Surrogate-model predictions for real and hypothetical materials

[ML-r²SCAN+rVV10] I4/mmm Pt2Si(101) on R-3c Cr2O3(0001) (remark: this method failed a lab check): ideal work of separation = 1.37 J m⁻²
[ML-DFT (r2SCAN)] Fe2Co8Ni8SnPt (P-4m2), (112) surface: electron work function = 4.87 eV
[ML-r²SCAN+rVV10] melt-quenched amorphous Al24.9Hf19.5O13.9N41.7 (remark: a learned potential made the glass): dens. = 6.75 g/cm³
[ML-r²SCAN+rVV10] SrC18 (P-62m), (0001) surface: electron work function = 2.95 eV
[ML-DFT (r2SCAN)] (100) Bi8Ni8OsY7 surface (F-43m, no. 216): surface energy γ = 1.09 J m⁻²
[ML-DFT (r2SCAN)] melt-quenched amorphous La-Sc-Zr-O (cation ratio La:Sc:Zr = 74:13:13) (remark: a learned potential made the glass): dielectric constant κ (static) = 25.8
[an ML model of the study of adsorption in HSE06+D4 (starting from r²SCAN's structures)] (102) AuTiCuLiTe4 surface (I-4, no. 82): sulfur adsorption energy E_ads at the HSE06-D4 level = -0.40 eV
[ML-DFT (r2SCAN)] (1-13) WTl4O5 surface (P-1, no. 2), from the bulk band edges: ionization energy = 5.01 eV
[ML-r²SCAN+rVV10] melt-quenched amorphous B-Al-Si-O (cation ratio B:Al:Si = 44:36:20) (remark: a learned potential made the glass): Young's modulus = 62 GPa
[ML-r²SCAN+rVV10] CdH2C6O4S (P21, no. 4): rigidity modulus = 10.7 GPa
[an ML model of a dielectric-dependent hybrid+SOC] β-AlGaO3/β-Al0.25In0.25Ga1.5O3 heterojunction, pseudomorphic on β-Al0.75Ga1.25O3(001) (remark: this method failed a lab check): conduction band offset of β-Al0.25In0.25Ga1.5O3 with respect to β-AlGaO3 = -1.00 eV
[ML-r²SCAN with HSE06's shift] melt-quenched amorphous (Hf0.4Si0.33Zr0.27)O2 (remark: a learned potential made the glass; this method failed a lab check): predicted optical band gap Eg from the Tauc plot = 5.53 eV